Approximate values from a learned model for real and hypothetical materials.

Compound; Symmetry; System; Functional; Remark; Result
orthorhombic Ti3Zr21As4O4; Cmm2; -; ML-DFT (r2SCAN); -; plasma frequency 1.89 eV
orthorhombic Sn4Au2V; Pmmn; -; ML-DFT (r2SCAN); -; shear modulus 30.1 GPa
hexagonal NiNd2Si3; P6/mmm; -; ML-DFT (r2SCAN); without LO-TO splitting; highest zone-center phonon frequency 440 cm-1
tetragonal BeSi4O9; P4_2; (100) slab, from the bulk band edges; ML-hybrid DFT (HSE06); -; ionization energy 9.09 eV
a-HfO2 with a Zr3Nb overlayer, interfacial oxygen 4.5 nm⁻²; -; -; ML-DFT (r2SCAN); "a learned potential made the glass; this method failed a lab check"; effective work function 3.58 eV
tetragonal Hg2SeS; P-4m2; -; ML-DFT (r2SCAN); -; phonon-limited resistivity at 300 K 72 μΩ cm
tetragonal GaHg2KTe4; I-42m; -; ML-HSE06+D3; -; formation energy -0.45 eV/atom
YI3; C2/m; -; ML-r2SCAN+rVV10; -; mean electron effective mass 1.05 m_e